Estimates, from a fitted model

compound | ML-estimated average volume per atom [Å³]
Ho3AlO: 20.6
RbSm2CuO4: 16.69
InBa3P3: 31.4
Cr4Gd3K2O13: 11.73
Rh2NiTb: 16.05
CuV2CsS4: 21.4
PbCSBrN: 21.8
MnRe2O6: 10.92
CoBa2H4P3O13: 11.71
HgTl2GeS4: 25.2
SmH18Cl3O9: 10.52
NaZr2Se6: 24.5
AgH9C6SP2 (space group P2_1/c): 11.59
IrSeSbO6: 12.77
Na4Tl2NiCs2P4O: 25.5
Ir2BiO2: 14.22
Cu4Cs3O4 (space group Pbam): 22.9
Ga2TeS4: 23.6
Rb3Au3Br8: 33.8
HgBiSe0.01S0.99O3Cl7: 24.6
Ho5Cu17La4Si6: 17.88
SrH4C2O6: 10.61
NiH6Cu4S6: 14.04
Li2AlH2OF5: 9.32